Estimates, from a fitted model

Columns: ML-estimated volume modulus [GPa]; ML-estimated rigidity modulus [gigapascals]
As4H4ClO6N is 25.0 13.7
FeLa is 48.4 18.0
Ca2Ti7O16 is 167 75
Rh₃Cr₂F₁₅ is 41.7 36.5
MnMgSb₂O₆ is 131 65
K4As2O7 (P-1) is 32.2 15.0
CoMnS₂ is 70 31.7
AlCoOsPt is 274 95
Mg₃Y₂Si₃ is 70 54
Ru₀.₆₆Fe₀.₃₄ is 260 144
K0.08Rb0.92MnF4 is 38.4 17.7
Fe₄C is 170 66
Ca₁.₄₂Eu₀.₅₈CoO₄ is 136 58
DyGa₁.₉₄Al₀.₀₆ is 76 55
In2Ti2O7 is 207 85
Zn0.74Fe0.18Ni0.0008Mg0.0792Al2O4 is 212 103
Al₂Zn₂Se₅ is 47.7 23.1
Ni₂Mo₃C₀.₃N₀.₇ is 343 138
Cr0.25Co0.75As is 132 78
Ga₃PrB₄O₁₂ is 167 65
Mg₃Sb₁.₉₈Se₀.₀₂ is 38.9 15.5
Nb₀.₆Ti₀.₄P (I4₁md) is 183 108
AuCr₃ is 172 71
EuBi0.12B3.88O7 is 136 84